compound & space group & theory & high-frequency edge of the phonon DOS [1/cm] \\
\hline
NbO4Ti & C2/m & ML-r²SCAN+U & 915 \\
BPSe3Sr3 & P6_3/mmc & ML-DFT-r2SCAN & 839 \\